Machine-learning estimates

Re/CdZnTe₂ (001) stack / ML-r²SCAN / interface energy 1.7 J/m²
Ge₀.₃₉Hf₀.₃₁S₀.₃ glass / ML-r²SCAN (remark: a learned potential made the glass) / static relative permittivity 20
amorphous Sb57Se25Te18 / ML-r²SCAN+rVV10 (remark: a learned potential made the glass) / formation energy 0.0 eV/atom
Ti₈CB₂ [C2/m], (100) face / ML-r²SCAN / electron work function 3.7 eV
TlZn₂Co₂As₃O₁₂ [P4̄2₁c] / ML-r²SCAN / m_h 24 m_0
BaMg8In3Ge4Ir4 [Pmm2] / ML-r²SCAN / shear modulus 43 GPa
Ag (111)/monolayer MoSi₂N₄ junction / ML-r²SCAN+rVV10 with HSE06 band edges (remark: this method failed a lab check) / electron Schottky barrier 0.1 eV
Ti₂ZnAl₃ [Cmmm], (010) face / an ML model of the study of adsorption in HSE06+D4 (starting from r²SCAN's structures) / ΔE_O* (HSE06+D4) -2.1 eV
Hg0.25Zn0.75S0.6875Se0.1875Te0.125/GaAs0.0625P0.4375Sb0.5 on GaAs(110) / ML-HSE06 + spin-orbit coupling (remark: this method failed a lab check) / conduction band discontinuity ΔE_c (positive if higher in GaAs₀.₀₆₂₅P₀.₄₃₇₅Sb₀.₅) 0.5 eV
RhTi on amorphous Al2O3 with 7 O/nm² between them / ML-r²SCAN (remark: a learned potential made the glass) / work per unit area to separate the interface without relaxation 3.1 J/m²
TiGeTe₆ [C2/m], O_{Te}, defect formation energy minimized over growth conditions / ML-r²SCAN+rVV10 with HSE06 band edges (remark: further charges may be stable) / defect formation enthalpy with the Fermi energy at midgap 2.2 eV
amorphous Ta65Zn24Zr11 oxide / ML-r²SCAN+rVV10 (remark: a learned potential made the glass) / formation energy -2.9 eV/atom
LaGaN₂ [I4̄2d] / ML-r²SCAN / electronic dielectric constant 7.4
MgO₂H₂ (0001) deposited on KZnF₃ (100), coincidence cell 4 / ML-r²SCAN+rVV10 with HSE06 band edges / valence band discontinuity ΔE_v (positive if higher in MgO₂H₂) 0.4 eV
Sn (100)/monolayer GeSe junction / ML-r²SCAN+rVV10 with HSE06 band edges (remark: this method failed a lab check) / electron Schottky barrier 0.9 eV
Ba₈Li₃In₃Ge₁₀ [Pm] / ML-r²SCAN+rVV10, quasi-harmonic to first order / r2SCAN-calculated average linear thermal expansivity at T = 300 K 16 ppm/°C
BaNdFeWO6 [P21] / ML-r²SCAN+U / m_h 6 m_0
As₈S₉ [P2/c], Cᵢ / an ML model of the study of a defect (r²SCAN+rVV10, against HSE06's band edges) (remark: further charges may be stable) / defect formation energy at mid-gap under the most favorable growth conditions 3.0 eV
Ni₅Sc₂Bi₂ [C2/m] / ML-r²SCAN / estimated band gap 0.0 eV
CsBiCr₂O₈ [P3̄] / ML-r²SCAN+rVV10 / shear modulus 13 GPa
NaNbO₃/SrSnO₃ heterostructure (substrate: Ba₀.₅Sr₀.₅HfO₃(001)) / an ML model of a dielectric-dependent hybrid + spin-orbit coupling (remark: this method failed a lab check) / valence band discontinuity ΔE_v (positive if higher in NaNbO₃) 0.8 eV
cubic GeTe (110) deposited on InSiTe₃ (0001) / ML-r²SCAN+rVV10 with HSE06 band edges / valence band discontinuity ΔE_v (positive if higher in GeTe) 0.8 eV
Sr₁₉Li₂Sn₂As₃O₂₃ [P4/nmm] / ML-HSE06 / estimated band gap 0.1 eV
Ni4Sb3Te2 [R-3m], (10-17) surface / ML-r²SCAN+D4 / surface energy 0.6 J/m²
CoAg5Te6Au2 [Fddd], (110) surface / ML-r²SCAN / electron work function 5.1 eV
CsCl (110) deposited on IrF₃ (0001) / ML-r²SCAN+rVV10 with HSE06 band edges / valence band discontinuity ΔE_v (positive if higher in CsCl) -1.4 eV
silicon niobium phosphorus oxynitride glass (Si₀.₄₄Nb₀.₃₉P₀.₁₇O₁.₆₅₈N₀.₄₁₅) / ML-r²SCAN+rVV10 (remark: a learned potential made the glass) / formation energy -2.4 eV/atom
MgSb₂S₄ [Fd3̄m], Mgᵢ / ML-HSE06 (remark: further charges may be stable) / donor level (0/+1) above E_v 1.6 eV
P21/c XeF4(11-1) on F-43m BN(100) / ML-r²SCAN+rVV10 with HSE06 band edges / valence band discontinuity ΔE_v (positive if higher in XeF₄) -0.5 eV
NaCaSiO3(OH) [P21], Li on Ca's site, in the growth that favours it most / ML-r²SCAN with HSE06 band edges (remark: further charges may be stable) / defect formation enthalpy with the Fermi energy at midgap 0.5 eV
monolayer PbI2 on NiAl(110) / ML-r²SCAN+rVV10 / energy per unit area to separate the interface into unrelaxed slabs 0.2 J/m²
Mg₄Nb₂WO₁₂ [R3̄] / ML-r²SCAN / total (electronic + ionic) dielectric constant 34